Output of a DFT surrogate for known or invented materials

crystal, symmetry, system, functional, remark, result
Ca2CdZnAs2S, R3m, (11-20) surface, ML-r2SCAN+rVV10, -, ionisation energy 4.25 eV
La2CN, R-3m, (10-14) facet, ML-RPBE, -, H adsorption energy (RPBE) -0.76 eV
Cu2Zn2Si, Cmcm, -, ML-HSE06, -, estimated energy band gap 0.00 eV
"PbZrO3–KNbO3 heterointerface, strained to NdScO3 (001)", -, -, an ML model of a dielectric-dependent hybrid + SOC, this method failed a lab check, conduction band offset E_c(KNbO3) − E_c(PbZrO3) -1.25 eV
InNi4B4Sb, Fm-3m, -, "ML-r2SCAN, from the Fermi surface", -, average plasma frequency 4.30 eV
diamond(110)–TiRu interface, -, -, ML-r2SCAN with HSE06 band edges, this method failed a lab check, n-type Schottky barrier height 4.35 eV
Fe3Sn, Pm-3m, "pair of Fe_Sn and Sn_Fe antisite defects, charge: 0", ML-r²SCAN, -, total energy change on exchanging the positions of two nearby atoms 1.86 eV
Sc3LiSiS7, P63, "Mn_Sc, growth conditions giving the lowest defect formation energy", ML-r2SCAN with HSE06 band edges, further charges may be stable, formation energy for E_F in the middle of the band gap 0.27 eV